Approximate values from a learned model for materials that may not exist (not simulated directly).

We ran ML-r2SCAN on the (110) facet of Ba-In-Sn compound Ba2In2Sn7 in C2/m and found that its ΔE_O* (r2SCAN) is -0.32 eV.
We ran ML-RPBE on the (001) facet of Sc2ZrFeN4 (scandium zirconium iron nitride) in Immm and found that its C adsorption energy (RPBE) is 3.32 eV.
We ran an ML model of the study of adsorption in HSE06+D4 (starting from r2SCAN's structures) on Hf2AgBi2SbAs2(105) in P4/mmm and found that its H adsorption energy (HSE06+D4) is -0.35 eV.
When the (103) surface of CeRu2P2 in P4/nmm is calculated with ML-r2SCAN, the ΔE_O* (r2SCAN) is -1.40 eV.
When the (001) surface of V8AlC4 in C2/m is calculated with an ML model of the study of adsorption in HSE06 (starting from r2SCAN's structures), the adsorption energy E_ads of CO calculated with the HSE06 hybrid functional is -2.95 eV.
When the (11-20) facet of Sr2Ni12As7 (strontium nickel arsenide) in P-6 is calculated with an ML model of the study of adsorption in HSE06 (starting from r2SCAN's structures), the HSE06-calculated hydrogen adsorption energy ΔE_H is -0.65 eV.
When the (001) facet of CsIr2As2 (cesium iridium arsenide) in I4/mmm is calculated with an ML model of the study of adsorption in HSE06 (starting from r2SCAN's structures), the HSE06-calculated sulfur adsorption energy ΔE_S is -0.78 eV.
We ran ML-r2SCAN on the (01-12) surface of Hf5Ga2C3 in R-3m and found that its ΔE_ads(CO) at the r²SCAN level is -1.97 eV.
When Y4GeSe3(100) in Cmmm is calculated with ML-r2SCAN, the ΔE_O* (r2SCAN) is -1.20 eV.
When the (110) surface of V5Se4 in I4/m is calculated with ML-BEEF-vdW, on RPBE's structures, the E_ads(H) from BEEF-vdW is 0.45 eV.
When the (100) facet of Cu7Se4 (copper selenide) in P-43m is calculated with an ML model of the study of adsorption in HSE06 (starting from r2SCAN's structures), the adsorption energy E_ads of OH calculated with the HSE06 hybrid functional is 0.96 eV.
We ran ML-RPBE on the (111) facet of Y-Ru-Sn compound YRu2Sn2 in Fddd and found that its N adsorption energy (RPBE) is -0.36 eV.
We ran an ML model of the study of adsorption in HSE06+D4 (starting from r2SCAN's structures) on the (20-21) facet of Ag-In-Ga compound Ag2InGa in P-3 and found that its H adsorption energy (HSE06+D4) is 0.17 eV.
We ran ML-RPBE on the (11-20) surface of Ir5Ga in R-3m and found that its adsorption energy of OH calculated with the RPBE functional is 0.31 eV.
We ran ML-r2SCAN on the (100) facet of Y5Au2Se2 (yttrium gold selenide) in Cmce and found that its ΔE_H* (r2SCAN) is -0.90 eV.
We ran ML-RPBE on the (100) facet of Ho-Au-Sn compound Ho2Au2Sn in P4_2/mnm and found that its adsorption energy of H2O calculated with the RPBE functional is -0.74 eV.